Estimated by a model fitted to DFT

Cu3Au(111)/CrSb(0001) / ML-estimated r2SCAN+rVV10 / work per unit area to separate the interface into two free surfaces: 2.31 J/m^2
Fm-3m TbTe(100) on Fm-3m NaI(100) / ML-estimated r2SCAN+rVV10 (remark: this method failed a lab check: work of separation) / work per unit area to separate the interface into two free surfaces: 0.6 J/m^2
Sr(0001)/WS2(0001) / ML-estimated r2SCAN+rVV10 (remark: this method failed a lab check: work of separation) / work per unit area to separate the interface into two free surfaces: 1.11 J/m^2
CuAu3(110)/PtSi(101) / ML-estimated r2SCAN+rVV10 / work per unit area to separate the interface into two free surfaces: 2.69 J/m^2
Fd-3m SrPd2(100) on I4/mcm RbN3(001) / ML-estimated r2SCAN+rVV10 (remark: this method failed a lab check: work of separation) / work per unit area to separate the interface into two free surfaces: 0.68 J/m^2
Yb(100)/Ba2HfS4(001) / ML-estimated r2SCAN+rVV10 (remark: this method failed a lab check: work of separation) / work per unit area to separate the interface into two free surfaces: 0.79 J/m^2
LiPd(10-11)/Nb6C5(11-1) / ML-estimated r2SCAN+rVV10 / work per unit area to separate the interface into two free surfaces: 2.61 J/m^2
hexagonal Co(10-10)/Tc(0001) / ML-estimated r2SCAN+rVV10 / work per unit area to separate the interface into two free surfaces: 4.71 J/m^2
KAs(001)/Ca4As2O(001) / ML-estimated r2SCAN+rVV10 / work per unit area to separate the interface into two free surfaces: 0.55 J/m^2
NbRh3(110)/tetragonal BaTiO3(110) / ML-estimated r2SCAN+rVV10 (remark: this method failed a lab check: work of separation) / work per unit area to separate the interface into two free surfaces: 2.27 J/m^2
I4/mcm Mo5Si3(110) on Cmcm ScSi(001) / ML-estimated r2SCAN+rVV10 / work per unit area to separate the interface into two free surfaces: 2.97 J/m^2
Fd-3m Ti2C(100) on Fm-3m LaS(100) / ML-estimated r2SCAN+rVV10 / work per unit area to separate the interface into two free surfaces: 1.61 J/m^2
NbTe2(10-1)/MgSc2S4(100) / ML-estimated r2SCAN+rVV10 (remark: this method failed a lab check: work of separation) / work per unit area to separate the interface into two free surfaces: 0.38 J/m^2
P42/mnm RuO2(110) on Fd-3m Lu2Ti2O7(100) / ML-estimated r2SCAN+rVV10 (remark: this method failed a lab check: work of separation) / work per unit area to separate the interface into two free surfaces: 1.22 J/m^2
Cu3NbSe4(110)/InS(100) / ML-estimated r2SCAN+rVV10 / work per unit area to separate the interface into two free surfaces: 0.41 J/m^2
Pd4Se(001)/YAg(100) / ML-estimated r2SCAN+rVV10 / work per unit area to separate the interface into two free surfaces: 4.89 J/m^2